{"formula": "orthorhombic Na₄ScNiSbTe₂O₁₁", "sg": "Cmcm", "case": "v_Na center", "xc": "ML-r²SCAN with HSE06 band edges", "remark": "further charges may be stable", "trap level Et − Ev (+/0) [eV]": 0.41}
{"formula": "Nb2O5", "sg": "C2/m", "case": "W on Nb's site", "xc": "ML-r²SCAN with HSE06 band edges", "remark": "further charges may be stable", "trap level Et − Ev (+/0) [eV]": 3.21}